Surrogate-model predictions

According to ML-predicted r2SCAN+rVV10, ThNi2(10-10)/CuInTe2(001) (remark: this method failed a lab check: work of separation) has a work of separation of 2.41 J m-2.

According to ML-predicted r2SCAN+rVV10, ZrGe(010)/Ba2ZnBi2(011) (remark: this method failed a lab check: work of separation) has a work of separation of 1.27 J m-2.

At the ML-predicted r2SCAN+rVV10 level, TbZn(100)/NiSi(001) shows a work of separation of 3.49 J m-2.

According to ML-predicted r2SCAN+rVV10, I4/mmm TiAl3(001) on P4/nmm Bi2OS2(001) (remark: this method failed a lab check: work of separation) has a work of separation of 1.94 J m-2.

At the ML-predicted r2SCAN+rVV10 level, LiPb(10-11)/K2PtCl4(201) (remark: this method failed a lab check: work of separation) shows a work of separation of 0.66 J m-2.

At the ML-predicted r2SCAN+rVV10 level, Te(10-10)/AgInSe2(101) shows a work of separation of 0.32 J m-2.

At the ML-predicted r2SCAN+rVV10 level, ZrRu(100)/BAs(110) (remark: this method failed a lab check: work of separation) shows a work of separation of 3.55 J m-2.

According to ML-predicted r2SCAN+rVV10, hexagonal C(0001)/hexagonal BN(0001) (remark: this method failed a lab check: work of separation) has a work of separation of 0.44 J m-2.

At the ML-predicted r2SCAN+rVV10 level, MoC(10−11) with an Al3Sc(111) overlayer (remark: this method has passed no lab check, and failed one on pairs that react) shows a work of separation of 3.35 J m-2.

According to ML-predicted r2SCAN+rVV10, InN(10-10)/MoO3(100) has a work of separation of 0.54 J m-2.

According to ML-predicted r2SCAN+rVV10, hexagonal C(0001)/Ni(111) has a work of separation of 0.67 J m-2.

According to ML-predicted r2SCAN+rVV10, Fe2B(101)/SiO2(100) (P41212) (remark: this method failed a lab check: work of separation) has a work of separation of 2.3 J m-2.

At the ML-predicted r2SCAN+rVV10 level, Fd-3m MgCu2(110) on Fm-3m Rh(111) shows a work of separation of 3.74 J m-2.

At the ML-predicted r2SCAN+rVV10 level, ScSe(100)/Ni3Ge(100) shows a work of separation of 2.92 J m-2.

At the ML-predicted r2SCAN+rVV10 level, Pm-3m RuAl(100) on Fm-3m Ca(100) shows a work of separation of 2.86 J m-2.

According to ML-predicted r2SCAN+rVV10, Im-3m Cs(100) on P-4m2 InGaSb2(100) [zincblende (110)] (remark: this method failed a lab check: work of separation) has a work of separation of 0.91 J m-2.

At the ML-predicted r2SCAN+rVV10 level, cubic GeTe(100)/CdSiAs2(101) shows a work of separation of 0.38 J m-2.

At the ML-predicted r2SCAN+rVV10 level, SrO(100)/ZnAl2O4(100) shows a work of separation of 1.48 J m-2.

At the ML-predicted r2SCAN+rVV10 level, CuAu3(100)/CrB(111) shows a work of separation of 3.06 J m-2.

At the ML-predicted r2SCAN+rVV10 level, Ir(110)/BiGaO3(010) (remark: this method failed a lab check: work of separation) shows a work of separation of 0.96 J m-2.

According to ML-predicted r2SCAN+rVV10, Fd-3m ScNi2(110) on Fd-3m C(110) (remark: this method failed a lab check: work of separation) has a work of separation of 4.83 J m-2.

According to ML-predicted r2SCAN+rVV10, R-3c Ga2O3(10-11) on P-31m Li2ZrF6(10-10) has a work of separation of 0.8 J m-2.

According to ML-predicted r2SCAN+rVV10, ZrTe(10-10)/Cu2CdGeTe4(001) (remark: this method failed a lab check: work of separation) has a work of separation of 0.36 J m-2.

According to ML-predicted r2SCAN+rVV10, HfC(100)/BaTe(100) (remark: this method failed a lab check: work of separation) has a work of separation of 0.62 J m-2.